Surrogate-model predictions

Formula	Case	Functional	Complex binding energy (energy cost of separating the pair) for neutral defects [eV]
ferroelectric orthorhombic HfO2	Be-O pair (Be_Hf–O_i)	surrogate HSE	1.97